These calculated values have been blurred a little, so none is exact

Calculations on the Sb monovacancy directly beside an empty Ga lattice site in zinc-blende GaSb with approximate HSE06 (remark: v_Sb can rearrange into a lower defect) yield a neutral complex dissociation energy of 2.68 eV. With approximate HSE06, we obtain for the P_Ge-V_Si pair in zinc-blende SiGe (an ordered alloy) a binding energy of the +1 complex of 1.03 eV. Calculations on vacancy-mediated Ag_Ni (V_Ni partner) in NiSi2 (fluorite-type) with approximate r2SCAN (remark: In r2SCAN the search met a form with two or more host atoms on other elements' sites, 3.2 eV under the path's top) yield a migration barrier (in all three dimensions) of 3.92 eV. With approximate HSE06, we obtain for substitutional Ge on the Ga sublattice paired with Si replacing a Ga atom in wurtzite GaN a Fermi-level-dependent binding energy at the valence band's top of -0.62 eV. Calculations on the Be_C-Si_C complex in C (space group Fd-3m) with approximate HSE06 yield a binding energy (positive if they attract) (Be_C(-1) + Si_C(0) → Be_C–Si_C(-1)) of -0.02 eV. Calculations on the complex formed by vanadium replacing silicon and beryllium replacing silicon in 4H-silicon carbide with approximate HSE yield a binding energy (positive if they attract) (Fermi level at mid-gap) of 0.98 eV. With approximate HSE06, we obtain for the Hf_La-Hf_La pair in hexagonal La2O3 (space group P-3m1) a +2/0 thermodynamic level (from VBM) of 4.28 eV. Calculations on a complex of substitutional Si on the Hf sublattice and Si at a Hf site in hafnon (HfSiO4) with approximate HSE06 yield a stabilization energy of the pair in Si_Hf(+1) + Si_Hf(+1) → Si_Hf–Si_Hf(+2) of 1.86 eV. With approximate HSE06, we obtain for a nearest-neighbor pair of Sn at a Zn site and substitutional N on the O sublattice in zincite (ZnO) a pair binding energy for a Fermi level at the conduction band's bottom of 1.54 eV. With approximate HSE06, we obtain for a vacancy of Cu next to a vacancy of O in cuprite Cu2O (remark: the host may rearrange around v_Cu(0)) a neutral binding energy of -0.36 eV. With approximate HSE06, we obtain for the 0 state of O_int in YF3 (orthorhombic) a diffusion barrier (in all three dimensions) of 0.63 eV. With approximate r2SCAN, we obtain for interstitial Ar, q = 0 in Si3N4 (β-phase) an energy barrier for diffusion (excluding formation) (along [0 0 1]) of 0.2 eV.